hexagonal barium calcium sulfide (BaCa$_3$S$_4$) (P6$_3$mc, hexagonal)
functional: ML-r²SCAN
gap slope with pressure: -37 meV/GPa

monoclinic CsSrAsO$_3$ (P2$_1$/c, monoclinic)
functional: ML-r²SCAN
gap slope with pressure: 0 meV/GPa

monoclinic Ba$_5$In$_4$Te$_4$Se$_7$ (P2$_1$, monoclinic)
functional: ML-r2SCAN+rVV10
gap slope with pressure: 7 meV/GPa

monoclinic CaMn(AsO$_4$)$_2$ (C2/m, monoclinic)
functional: ML-r2SCAN+U
gap slope with pressure: 34 meV/GPa

monoclinic CuS$_2$O$_5$ (C2/c, monoclinic)
functional: ML-r2SCAN+rVV10
gap slope with pressure: -11 meV/GPa

trigonal copper manganese indium oxide (CuMn$_2$InO$_4$) (P$\bar{3}$m1, trigonal)
functional: ML-r2SCAN+U
gap slope with pressure: 16 meV/GPa

triclinic PO$_2$ (P$\bar{1}$, triclinic)
functional: ML-r2SCAN+rVV10
gap slope with pressure: -60 meV/GPa

HfScTi2CrO9 (P-1)
functional: ML-r2SCAN+U
gap slope with pressure: -7 meV/GPa

trigonal potassium platinum fluoride (K$_2$PtF$_6$) (P321, trigonal)
functional: ML-r²SCAN
gap slope with pressure: 5 meV/GPa

orthorhombic magnesium zirconium telluride (Mg$_2$ZrTe$_4$) (Pnma, orthorhombic)
functional: ML-r²SCAN
gap slope with pressure: -34 meV/GPa

triclinic N$_{20}$H$_{28}$S$_4$ (P$\bar{1}$, triclinic)
functional: ML-r2SCAN+rVV10
gap slope with pressure: -28 meV/GPa

monoclinic Bi(SO$_4$)(OH) (P2$_1$/c, monoclinic)
functional: ML-r²SCAN
gap slope with pressure: 31 meV/GPa

TcSeBrN4O (Cmcm)
functional: ML-r2SCAN+rVV10
gap slope with pressure: -72 meV/GPa

trigonal lead magnesium manganese fluoride (PbMgMnF$_6$) (P$\bar{3}$1c, trigonal)
functional: ML-r2SCAN+U
gap slope with pressure: -16 meV/GPa

triclinic Nb$_2$BeSiTe$_4$ (P$\bar{1}$, triclinic)
functional: ML-r2SCAN+rVV10
gap slope with pressure: -23 meV/GPa

triclinic barium silver oxide (BaAg$_5$O$_9$) (P1, triclinic)
functional: ML-r2SCAN+rVV10
gap slope with pressure: -11 meV/GPa

triclinic silver ruthenium fluoride (AgRuF$_6$) (P$\bar{1}$, triclinic)
functional: ML-r²SCAN
gap slope with pressure: -32 meV/GPa

orthorhombic silver aluminum fluoride (AgAlF$_5$) (Immm, orthorhombic)
functional: ML-r²SCAN
gap slope with pressure: 4 meV/GPa

trigonal La$_2$O$_2$Se (P$\bar{3}$m1, trigonal)
functional: ML-r²SCAN
gap slope with pressure: 17 meV/GPa

orthorhombic manganese aluminum vanadium oxide (MnAlVO$_4$) (Imma, orthorhombic)
functional: ML-r2SCAN+U
gap slope with pressure: -9 meV/GPa

Sr4Tb2Sm2GeP2O17 (R-3)
functional: ML-r²SCAN
remark: 4f levels left out
gap slope with pressure: 43 meV/GPa

monoclinic AgNOF$_4$ (P2$_1$/c, monoclinic)
functional: ML-r²SCAN
gap slope with pressure: -39 meV/GPa

Y2ZnCS2 (P-1)
functional: ML-r²SCAN
gap slope with pressure: -33 meV/GPa

monoclinic CH$_2$OF (P2$_1$, monoclinic)
functional: ML-r2SCAN+rVV10
gap slope with pressure: 21 meV/GPa

tetragonal KAgGdTaO$_5$ (P4/nmm, tetragonal)
functional: ML-r²SCAN
gap slope with pressure: -6 meV/GPa

triclinic CeP$_5$O$_{14}$ (P1, triclinic)
functional: ML-r2SCAN+U
gap slope with pressure: 7 meV/GPa

BaSrTe2 (P4/mmm)
functional: ML-r2SCAN+rVV10
gap slope with pressure: -60 meV/GPa

orthorhombic barium hydride (BaH$_2$) (Pnma, orthorhombic)
functional: ML-r²SCAN
gap slope with pressure: -13 meV/GPa

C7H5MnVO5 (P21/c)
functional: ML-r2SCAN+rVV10
gap slope with pressure: -92 meV/GPa

NaPbYBr6 (P-31c)
functional: ML-r2SCAN+rVV10
gap slope with pressure: -92 meV/GPa

orthorhombic gadolinium lutetium bismuth oxide (GdLuBi$_2$O$_6$) (Pnma, orthorhombic)
functional: ML-r²SCAN
gap slope with pressure: -1 meV/GPa

orthorhombic cobalt palladium platinum oxide (CoPdPt$_2$O$_6$) (Cmmm, orthorhombic)
functional: ML-r2SCAN+U
gap slope with pressure: 15 meV/GPa